Estimates, from a fitted model

compound | ML-estimated band gap energy [electron volts]
TlBiTeS 0.18
KRb₂Br₃ 6.91
NaCa₂Nb₃O₁₀ 3.66
KBiTe₂ 0.58
Rb₃MoO₄F 4.60
Si0.026Ge0.966Sn0.0078Ni0.0002 0.70
K2WS4 2.51
Cd₂Ag₂GeSe₅ 1.42
AsPbB₆ 1.98
Zn₃(AsS₄)₂ 2.39
ordered Cs₀.₅Rb₀.₅TaSe₄ 1.54
La0.06Pr2.94IrO7 0.44
ErCrS₃ 1.11
Cd₃Ag₂Ge₂Se₈ 1.54
Na₂Si₂HgS₆ 2.92
Zn₀.₇₉Fe₀.₂₁S 2.60